LaSr2Ni2 [C2/m] by ML-r2SCAN -> predicted band-gap energy 0.0 eV
film of D03 LaMg₃(100) on titanium dioxide (101) (I4₁/amd) by ML-r2SCAN+rVV10 with HSE06 band edges (remark: this method failed a lab check) -> Schottky barrier height for electrons 0.1 eV